Surrogate-model predictions

With estimated HSE06, we obtain for Y on the Ga sublattice immediately neighbouring the Mn-on-Ga substitution in wurtzite GaN [P63mc] (remark: shallow levels aren't counted) a transition level above valence band (+1/0) of 0.88 eV. Calculations on C on Ge's site next to Te on Ge's site in α-Ge with ML-HSE06 (remark: shallow levels aren't counted) yield a transition level for +1/0 relative to the VBM of 0.5 eV. Calculations on a B_N substitution next to Zn at a B site in h-BN [P63/mmc] with ML-HSE06 (remark: shallow levels aren't counted) yield a -2/-3 thermodynamic level (from VBM) of 5.2 eV. Calculations on a single Cd atom replacing Hf next to one Zr atom in place of a host Hf atom in monoclinic HfO2 with estimated HSE06 (remark: shallow levels aren't counted) yield a +1/0 charge-state transition energy above the VBM of 0.37 eV. Calculations on a V_Al vacancy paired with the Al vacancy in zinc-blende AlAs with estimated HSE06 (remark: shallow levels aren't counted) yield a transition level above valence band (-2/-3) of 1.59 eV. With ML-HSE06, we obtain for a nearest-neighbor pair of a Nb atom occupying an Al site and Ga replacing an Al atom in θ-Al2O3 (remark: shallow levels aren't counted) a (0/-1) level measured from the valence band maximum of 6.15 eV. With ML-HSE06, we obtain for a complex of silicon in place of one beryllium atom and interstitial chlorine in wurtzite BeO (remark: shallow levels aren't counted) a (+2/+1) level measured from the valence band maximum of 3.68 eV. Calculations on Nb on Ga's site next to Sn on Ga's site in zinc-blende GaP with ML-predicted HSE06 (remark: shallow levels aren't counted) yield a +1/0 ionization level above the VBM of 1.83 eV. With estimated HSE06, we obtain for one Sr atom in place of a host Zn atom next to an extra H atom between lattice sites in zinc-blende ZnS (remark: shallow levels aren't counted) a position of the +1/-1 level above the VBM of 2.24 eV. With ML-estimated HSE06, we obtain for one Zr atom in place of a host Ce atom paired with the Cr_i defect at nearest-neighbour distance in fluorite CeO2 (remark: shallow levels aren't counted) an energy of the +4/+3 transition above the valence band top of 1.52 eV. Calculations on Ga occupying one Ge site next to a single Se atom replacing Ge in zinc-blende SiGe (an ordered alloy) with estimated HSE06 (remark: shallow levels aren't counted) yield a ε(0/-1) above the valence band maximum of 1.03 eV. Calculations on the Al_Ge-S_O complex in rutile GeO2 with surrogate HSE06 (remark: shallow levels aren't counted) yield an energy of the 0/-1 transition above the valence band top of 1.44 eV. With ML-predicted HSE06, we obtain for Sn at a Si site beside Ca at a Si site in orthorhombic Si2N2O (remark: shallow levels aren't counted) a -2/-3 thermodynamic level (from VBM) of 6.48 eV. With ML-predicted HSE06, we obtain for the Mg_Al-Sn_Al pair in wurtzite AlN (remark: shallow levels aren't counted) a transition level above valence band (+1/0) of 0.23 eV. With surrogate HSE06, we obtain for the Si_Hf-Be_i pair in Hf0.5Zr0.5O2 in hafnia's polar orthorhombic form, with Hf and Zr in alternate (001) planes (remark: shallow levels aren't counted) a ε(+2/0) above the valence band maximum of 4.17 eV. With surrogate HSE06, we obtain for a complex of a Cr_i interstitial and a Mn_i interstitial in 4H-SiC (remark: shallow levels aren't counted) a thermodynamic +3/+2 level above the valence band of 0.5 eV. Calculations on As on Ti's site next to interstitial H in tetragonal SrTiO3 [I4/mcm] with surrogate HSE06 (remark: shallow levels aren't counted) yield a thermodynamic +2/0 level above the valence band of 2.88 eV. With estimated HSE06, we obtain for Pt at a site normally held by Si and the Cl_i defect on neighbouring sites in silicon (remark: shallow levels aren't counted) a transition level above valence band (0/-1) of 0.93 eV. Calculations on O on C's site next to interstitial Cl in C [Fd-3m] with ML-HSE06 (remark: shallow levels aren't counted) yield a transition level above valence band (+1/0) of 2.18 eV. With estimated HSE06, we obtain for the Fe_Zn-V_Zn complex in wurtzite ZnO [P63mc] (remark: shallow levels aren't counted) a transition level above valence band (+1/0) of 0.35 eV. With ML-predicted HSE06, we obtain for the Si_Y-Ti_Y complex in cubic Y2O3 [Ia-3] (remark: shallow levels aren't counted) a transition level above valence band (+1/0) of 4.57 eV. Calculations on a single H interstitial as a nearest neighbour of one Si atom in place of a host O atom in monoclinic ZrO2 [P21/c] with ML-predicted HSE06 (remark: shallow levels aren't counted) yield a ε(-1/-3) referenced to the valence band edge of 4.74 eV. With ML-estimated HSE06, we obtain for Re replacing a La atom beside Mg at a La site in rhombohedral perovskite LaAlO3 (remark: shallow levels aren't counted) a +3/+2 ionization level above the VBM of 1.44 eV. With ML-estimated HSE06, we obtain for the nearest-neighbour configuration of F substituting for O and Fe at an interstitial site in low quartz (SiO2) (remark: shallow levels aren't counted) a 0/-1 level relative to the VBM of 5.73 eV.